All values below are estimates from a machine-learned model of what the named method would give, not calculations or measurements. Some random noise has been added.

The ML-HSE06 pairwise binding energy for In on the Ge sublattice adjacent to substitutional In on the Ge site in SiGe (F-43m) (remark: all defects neutral) is 0.2 eV.
Question: For a complex of Al substituting for Ge and substitutional Sc on the Si site at nearest-neighbour separation in SiGe, ordered as zinc blende (the real alloy is random), what is the complex binding energy (sum of the two neutral formation energies minus that of the neutral pair) in ML-HSE06? Answer: about 0.6 eV.
For SiGe (F-43m) containing the Cd_Si substitutional defect and Cr at a site normally held by Si as nearest neighbours, the binding energy (energy released when two neutral defects form a neutral pair) expected from ML-HSE06 is 0.70 eV.
Question: For the dopant-decorated vacancy Te3BiV in silicon, what is the total association energy (energy released when the vacancy and all dopants come together, all species neutral) in ML-HSE06? Answer: 9.88 eV.
The ML-HSE06 total binding energy (energy released on assembling the neutral cluster from isolated neutral defects) for a vacant site bordered by three B and one Ge in substitutional positions in silicon is about 2.80 eV.
Using ML-HSE06, we find that the interstitial-to-cluster binding energy for a vacancy with four Al on neighbouring lattice sites in germanium with N at an interstitial site attached (remark: all defects neutral) is about 6.2 eV.
Q: What is the ML-HSE06 neutral-interstitial binding energy for the dopant-decorated vacancy Mg2V in Si (Fd-3m) with an extra H atom between lattice sites attached? A: about 2.6 eV.
Result for a defect pair in SiGe (F-43m) with one S atom in an interstitial position next to the Ag-on-Si substitution (remark: all defects neutral), ML-HSE06 level, defect-pair binding energy: 1.1 eV.
Our ML-HSE06 estimate of the pair stabilization energy (energy saved by combining two neutral defects into a neutral complex) for Mg on a host lattice site and an interstitial Ag atom in adjacent positions in the Ge (Fd-3m) lattice is 2.4 eV.
The entry for the 1NN complex of P at a site normally held by Ge with one Pt atom in an interstitial position in SiGe (F-43m) (remark: all defects neutral) records the ML-HSE06 defect-defect binding energy as about 0.90 eV.
ML-HSE06 predicts the attachment energy (one extra neutral interstitial joining a neutral cluster, positive if bound) for a single Al2V defect in germanium after capturing interstitial Au to be 4.78 eV.
[ML-HSE06] The binding energy (neutral pair relative to its separate neutral parts, positive if bound) for the Pd_Si substitutional defect and one As atom in place of a host Si atom side by side in Si is 1.6 eV.
Our ML-HSE06 estimate of the complex binding energy (sum of the two neutral formation energies minus that of the neutral pair) for a single H interstitial next to the Re-on-Si substitution in SiGe (F-43m) is about 2.3 eV.
With the ML-HSE06 functional, the neutral-state binding energy for interstitial O immediately neighbouring a substitutional Au atom in silicon works out to 1.0 eV.
The predicted binding energy (drop in energy from two distant neutral defects to one neutral pair) for W on the Ge sublattice adjacent to substitutional W on the Ge site in SiGe, ordered as zinc blende (the real alloy is random), using ML-HSE06, is 0.7 eV.
